In place of calculations or measurements, all entries below give a machine-learned model's estimate of what the named method would yield. Some random noise has been added.

Entry for Ge-site Al paired with Si-site Sc in zincblende Si0.5Ge0.5 (F-43m, chemically ordered alloy): ML-estimated HSE06 hybrid DFT association energy (neutral defects, isolated defects minus complex) = 0.4 eV.
Next is a single In2SV defect in diamond cubic silicon (No. 227), where ML-estimated HSE06 hybrid DFT puts the vacancy-dopant cluster binding energy (amount by which the neutral cluster lies below all its isolated neutral parts) at 5.8 eV.
Within ML-estimated HSE06 hybrid DFT, the binding energy (positive if they attract) (between neutral defects) for a scandium atom occupying a germanium lattice site paired with a selenium atom occupying a silicon lattice site in zinc-blende SiGe (F-43m, an ordered alloy) comes to 2.3 eV.
The interstitial trapping energy obtained with ML-estimated HSE06 hybrid DFT for a vacancy with three Sn on neighbouring lattice sites in diamond cubic Si (Fd-3m) after capturing the Ti_i defect (remark: all defects neutral) is 1.4 eV.
Result for Ca on Si's site next to interstitial C in diamond cubic Si (Fd-3m), ML-estimated HSE06 hybrid DFT level, binding energy Eb (neutral pair from neutral constituents, > 0 is attractive): 2.7 eV.
